# Predictions of a model fitted to DFT for real and hypothetical materials (not first-principles results)

Compound, Space group, Case, Theory, Result
Cs3Rb3H6Pt3Xe, C2/c, -, ML-r2SCAN, hole mass 8.2 m_e
N2H8ZnF4, #14, -, ML-r2SCAN+rVV10, hole mass 2.48 m_e
TlICl2, #166, -, ML-r2SCAN+rVV10, hole mass 1.77 m_e
RuMoSr2O6, #62, -, ML-r2SCAN+U, hole mass 2.70 m_e
NiSr2TeO6, #2, -, ML-r2SCAN, hole mass 2.05 m_e
ZrNbP3O12, #161, -, ML-r2SCAN, hole mass 5.5 m_e
CdGe15F32, P1, -, ML-r2SCAN, hole mass 9.0 m_e
C5H5ClN2, P1, -, ML-r2SCAN+rVV10, hole mass 5.7 m_e
TcCsO3, #2, -, ML-r2SCAN, hole mass 7.4 m_e
MnGdCsSe3, #63, -, ML-r2SCAN+rVV10, hole mass 2.97 m_e
ordered GaSb0.5As0.5, #146, carriers: holes, "ML-HSE06 with spin-orbit coupling where it matters, averaged at 300 K, over all directions", mean hole mass in HSE06 0.281 mₑ
W7Hf14TbO43F15, #35, -, ML-r2SCAN, hole mass 3.5 m_e